InGaAs2 (space group P-4m2, No. 115), Mg_In defect, in the growth that favours it most
functional: ML-r2SCAN+rVV10 with HSE06 band edges
remark: further charges may be stable
formation energy E_f of the defect with charge -1 for a Fermi level at the top of the valence band: 0.77 eV

GaAlN2 (space group I-42d, No. 122), H_i defect, in the growth that favours it most
functional: ML-r2SCAN with HSE06 band edges
remark: further charges may be stable
formation energy E_f of the defect with charge -1 for a Fermi level at the top of the valence band: 6.03 eV

Mg3Se2S (space group Cc), Cl on S's site, in the growth that favours it most
functional: ML-r2SCAN with HSE06 band edges
remark: further charges may be stable
formation energy E_f of the defect with charge -1 for a Fermi level at the top of the valence band: 5.49 eV

Lu2Ti4O11 (space group C2/c, No. 15), Nb_Ti defect, in the growth that favours it most
functional: ML-r2SCAN with HSE06 band edges
remark: further charges may be stable
formation energy E_f of the defect with charge -1 for a Fermi level at the top of the valence band: 5.90 eV

Lu3ScO6 (space group R-3, No. 148), Rh_O defect, in the growth that favours it most
functional: ML-r2SCAN with HSE06 band edges
remark: further charges may be stable
formation energy E_f of the defect with charge -1 for a Fermi level at the top of the valence band: 6.92 eV

Mg4ZrN4 (space group P-1, No. 2), C_N defect, in the growth that favours it most
functional: ML-r2SCAN with HSE06 band edges
remark: further charges may be stable
formation energy E_f of the defect with charge -1 for a Fermi level at the top of the valence band: 3.18 eV

KLi4NbO5 (space group P-1), Ba on K's site, in the growth that favours it most
functional: ML-r2SCAN with HSE06 band edges
remark: further charges may be stable
formation energy E_f of the defect with charge -1 for a Fermi level at the top of the valence band: 6.76 eV

Sb2AsS2 (space group C2/m, No. 12), H_i defect, in the growth that favours it most
functional: ML-r2SCAN+rVV10 with HSE06 band edges
remark: further charges may be stable
formation energy E_f of the defect with charge -1 for a Fermi level at the top of the valence band: 2.15 eV